Machine-learning estimates, not calculations

crystal & space group & system & functional & binding energy (positive if they attract) (Be_Mg(+1) + Y_Mg(+1) → Be_Mg–Y_Mg(+2)) [eV] \\
\hline
MgO & Fm-3m & Be on Mg's site next to Y on Mg's site & ML-estimated HSE06 & -0.04 \\